Within ML-r2SCAN+rVV10 shifted to the HSE06 gap, SrSb$_2$F$_{12}$ [C2] is found to have a birefringence (λ = 589 nm) of 0.0098.

Within ML-r2SCAN+rVV10, HfSeO [P3m1] is found to have an elastic stiffness C13 of 40 GPa.

beryllium zinc tin hydride (BeZnSnH$_6$) [P312] was studied in ML-DFT-r2SCAN, where its maximum IR mode intensity equals 2992 km/mol.

La$_2$PrSiAgIr$_3$ [Imm2] was studied in ML-DFT-r2SCAN, where its reflectivity (650 nm) equals 51.9 %.

Within ML-DFT-r2SCAN, TmO(OH) [P21/m] is found to have a vibrational free energy at 200 K of 111.3 meV atom⁻¹.

Within ML-DFT-r2SCAN, BeGeN$_2$ [I$\bar{4}$2d] is found to have a maximum shear piezoelectric charge constant of 0.48 pC/N.

Within ML-r2SCAN+rVV10, Si$_{26}$H$_{10}$F$_2$N$_4$O$_2$ [P$\bar{1}$] is found to have an estimated smallest direct band-gap energy E$_g$,dir of 1.51 eV.

Pnma Ca2Ge(100) on P-3m1 CaMg2As2(0001), fit 2 was studied in ML-r2SCAN+rVV10, where its d$_{min}$ (film–substrate) equals 2.71 Å.

Within ML-DFT-r2SCAN, GaLaRhAg [Cmmm] is found to have an Im ε$_{inter}$ at ħω = 1.5 eV of 18.4.

Within ML-DFT-r2SCAN, SrTiTeO6 [P312] (at 300 K) is found to have a median group velocity v$_g$ of the heat carriers of 2.97 km s⁻¹.

CuPd(110) on top of PbO(001) was studied in ML-r2SCAN+rVV10 (remark: this method failed a lab check), where its work of adhesion (capped at twice the metal surface energy) equals 1.02 J m⁻².

LaRuGa intermetallic [C2/m] was studied in ML-DFT-r2SCAN, where its luminous transmittance T$_{lum}$ for a 10 nm thin film equals 23.9 %.

Within ML-r2SCAN and HSE06, americium yttrium oxide (AmY$_{15}$O$_{24}$) [C2] is found to have a maximum longitudinal piezoelectric strain coefficient of 0.5 pC/N.

indium chromium fluoride (InCrF$_4$) [C2/c] was studied in ML-r2SCAN+U and PBEsol+U, where its electronic zero-frequency reflectivity R(0) equals 0.109.

C$_4$H$_8$N$_2$O$_3$ [P2$_1$] was studied in ML-DFT-HSE06, where its estimated smallest direct band-gap energy E$_g$,dir equals 6.16 eV.

Within ML-DFT-r2SCAN, Y$_{10}$Cu$_3$Ni$_3$Pd$_7$ intermetallic [Cm] is found to have an elastic stiffness C12 of 73 GPa.